Q: What does ML-r2SCAN+rVV10 give for CoMnCr4S8 (space group F-43m) (300 K)?
A: The 100 × κC/(κP + κC) is 1.

Q: What does ML-r2SCAN give for Ca2OSe (space group R-3m) (300 K)?
A: The 100 × κC/(κP + κC) is 2.